Estimates, from a fitted model

Columns: ML-estimated band-gap energy [electron volts]; ML-estimated melting temperature [kelvin]
Sr2.88Ba0.12Se3O8Cl: 4.48, 1200
LuBiW2O9: 3.25, 1500
Sr3Lu2Cl2O5 (I4/mmm, No. 139): 5.36, 2000
Na2MoPbO6: 2.65, 1100
Dy1.98Tm0.02TeO2 (I4/mmm, No. 139): 2.07, 2200
Na2Pd3Se4: 1.00, 980
HfS1.9Te0.1: 1.47, 1700
NaYb(SeO3)2: 3.55, 1100
K2.4Rb0.6NaMo2O8: 4.57, 1100
TbH2Cl: 2.86, 1200
LiTa3(WO6)2: 1.64, 1800
Ba2BeAs2: 1.14, 1600
Dy(AgTe)3: 0.58, 1200
Sb1.92Cu0.08S3: 1.52, 790
Ce0.001K0.39O4.611PSr0.998 (Pnma, No. 62): 6.17, 1400
Zn0.74In0.26S: 2.98, 1600
RbZrAgSe3: 1.16, 1200
NdV0.94Ir0.06O4: 2.96, 2000
Zr0.2P0.8MnS: 0.78, 1400
RbPb0.74Ge0.26Br3: 2.30, 730
La1.86Bi0.14S3: 2.31, 1900
Mo0.64Te0.36S2: 1.28, 990
CsAg2TeSe6: 1.57, 750
Zn0.98Cd0.02Te (F-43m): 2.25, 1500
HfNaNb2S10: 1.56, 1200
PrLuTe3: 0.78, 1700
Cu1.85Zn0.66Cd0.308Hg0.132SnS4.1: 1.31, 1200
CeFeW2.7Te0.3O12: 2.41, 1400
K0.75Na0.25F (Fm-3m, No. 225): 10.40, 1100
Al2Cd2O5 (P-3m1, No. 164): 3.69, 1800
TaAg3Se4: 2.26, 1100
Ca3HfGe2O9: 5.17, 2000